a two-layer NbI3 slab was studied in ML-r2SCAN+rVV10 (remark: this method failed a lab check), where its work of separation equals 0.23 J/m². The (110) facet of ThTaN3 (thorium tantalum nitride) in Pm-3m, No. 221 was studied in ML-DFT (r2SCAN), where its ionization energy equals 5.2 eV. Within ML-r2SCAN+rVV10, a two-layer Pt2MoTe2 slab (remark: this method failed a lab check) is found to have a work of separation of 0.42 J/m². cubic CaS(100) on a monoclinic V2O5(001) substrate was studied in ML-r2SCAN+rVV10 (remark: this method failed a lab check), where its work of separation equals 0.5 J/m². Within ML-DFT (r2SCAN), Rh4Ni2Cu3ScY3 in P4mm, No. 99 is found to have a bulk modulus of 133 GPa. UHfO5 (uranium hafnium oxide) in Pnma, No. 62 was studied in ML-hybrid DFT (HSE06), where its electronic permittivity equals 4.1. the tetragonal Cu2HgGeS4(001)/C-type Lu2O3(100) heterointerface was studied in ML-r2SCAN+rVV10 with HSE06 band edges, where its valence offset (film less substrate) equals 2.0 eV. The (116) surface of AgCu2Al2 in I4/mmm was studied in ML-DFT (r2SCAN), where its work function equals 4.5 eV. Within ML-DFT (r2SCAN), a PdZr gate electrode on a-ZrO2, with 7 O/nm² at the interface (remark: a learned potential made the glass; this method failed a lab check) is found to have an effective work function of 3.8 eV. Within ML-r2SCAN+rVV10 with HSE06 band edges, orthorhombic Y3Ge4(001) deposited on monoclinic MgGeO3(110) (remark: this method failed a lab check) is found to have an electron barrier of 0.2 eV. Within ML-DFT (r2SCAN), W3Co2Ga2Se8S4 in P4/mmm, No. 123 is found to have a mean lattice thermal conductivity with one isotope of each element at 300 K by the Boltzmann equation in r2SCAN of 15 W/(m K). YIn3 on Cd2SeTe(001) was studied in ML-r2SCAN with HSE06 band edges (remark: this method failed a lab check), where its electron barrier equals -0.3 eV.